compound, symmetry, theory, highest polar longitudinal frequency [cm-1]
ordered Hg0.75Mg0.25S, No. 121, ML-r2SCAN, 345
Ce1 Cu1 Mg1 P2, No. 156, ML-r2SCAN, 368
La2Zr2O7, Fd-3m, ML-r2SCAN, 681
distrontium divanadate (Sr2V2O7), No. 12, ML-r2SCAN, 1001